Surrogate-model predictions

cubic MnSe(100)/cubic ScPtSb(110) junction / surrogate r2SCAN+rVV10 / interfacial work of separation 1.11 J/m^2
monoclinic MoO2(10-1)/tetragonal Ti3Ge(101) junction / surrogate r2SCAN+rVV10 / interfacial work of separation 3.52 J/m^2
cubic Mo3Ge(110)/cubic ZnSe(110) junction / surrogate r2SCAN+rVV10 (remark: this method failed a lab check: work of separation) / interfacial work of separation 2.16 J/m^2
P63/mmc Re(10-11) on P63/mmc WSe2(0001) / surrogate r2SCAN+rVV10 (remark: this method failed a lab check: work of separation) / interfacial work of separation 1.2 J/m^2